BaB2C2 (space group Pnnm) by ML-r2SCAN => electronic permittivity 10.9
BiAsTe3 (space group Pnma), (101) face, from the bulk band edges by ML-r2SCAN => ionization energy 5.04 eV
Sc8InMo7N23 (space group Fm-3m) by ML-GW (G₀W₀@r²SCAN) => predicted band gap 1.58 eV
Pt15AgSi8 (space group I-4m2), (114) surface by ML-RPBE => adsorption energy of H by RPBE -0.36 eV
I4/mmm Ba2HfS4(001) on C2/c Lu2SiO5(11-1) by ML-r²SCAN+rVV10 (remark: this method failed a lab check) => work of separation 0.98 J/m²
AlIrAs2 (space group P-3m1) by ML-HSE06 => predicted band gap 0.00 eV
Ti7In3CuPt (space group Pmn2_1), (110) face by ML-r2SCAN => surface energy 1.66 J/m²
Cs4CaZn3F12 (space group R-3m) by ML-HSE06 => predicted band gap 7.39 eV
BaTa3Mn8 (space group P3m1) by ML-r2SCAN => shear modulus 68 GPa
TiAuZn6 (space group P4/mmm) by ML-r2SCAN => bulk modulus 114 GPa
Bi2WO6 (space group Aea2), N_i by an ML model of the study of a defect (r²SCAN, against HSE06's band edges, with one trapped carrier's self-interaction removed) (remark: further charges may be stable) => defect's formation energy in mid-gap, under the growth that favours it 4.38 eV
CaMnO(BO3) (space group Pnma) by ML-r²SCAN+U => electron effective mass 2.9 electron masses
Y8Sc7SbO24 (space group P-1), O vacancy diffusion, ion charge: -2, path: the easiest by ML-r²SCAN on a learned potential's paths => migration barrier 1.03 eV
CuZn(110) on an orthorhombic perovskite-type LaInO3(001) substrate by ML-r²SCAN+rVV10 with HSE06 band edges => electron barrier 1.60 eV
amorphous As95Sr5 oxynitride with 21% N by an ML model of a learned potential => density 3.98 g/cm³
BaBeGeO4 (space group P6_3), (10-11) face by ML-r2SCAN => ionization energy 5.01 eV
K3La5Hf2Se12S8 (space group C2/m) by ML-r²SCAN+rVV10 => predicted band gap 1.24 eV
bilayer In2Se by ML-r²SCAN+rVV10 (remark: this method failed a lab check) => work of separation 0.409 J/m²
HfNi4B4 (space group P42/nmc) by ML-r2SCAN => shear modulus 115 GPa
Cs2LiSr3F12 (space group R-3) by ML-HSE06 => predicted band gap 1.61 eV
film of Au3Lu on a-ZrO2, interfacial oxygen 4.5 nm⁻² by ML-r2SCAN (remark: a learned potential made the glass) => unrelaxed work of separation 4.29 J/m²
K2NaLiTe2 (space group Ibam) by ML-r²SCAN+rVV10 => predicted band gap 2.87 eV
Nb3Ir5 (space group Cmmm) by ML-r2SCAN => plasma frequency 4.52 eV
PbHfO4 (space group P2/c), (010) face by ML-r2SCAN => ionization energy 7.26 eV
cubic SrF2(110) deposited on cubic NaBr(100), coincidence cell 3 by ML-r²SCAN+rVV10 (remark: this method failed a lab check) => work of separation 0.38 J/m²
Mg3Al6Ni8Au (space group P-1) by ML-r2SCAN => plasma frequency 4.38 eV
amorphous Si46La42Al12 oxynitride with 11% N by ML-r²SCAN+rVV10 (remark: a learned potential made the glass) => density 4.49 g/cm³
Sm3Al5S12 (space group Ia-3d) by ML-r2SCAN => bulk modulus 78 GPa
SrNd2O4 (space group Pnma) by ML-r2SCAN => electronic permittivity 4.08
GaSi3N5 (space group Pm) by ML-r2SCAN (remark: without LO-TO splitting) => highest zone-center phonon 1100 cm⁻¹
Zn2GeS4 (space group P2_1/c) by ML-r²SCAN+rVV10 => shear modulus 23.0 GPa
CaPb2Cl6 (space group P4_2/mnm) by ML-HSE06 => predicted band gap 4.61 eV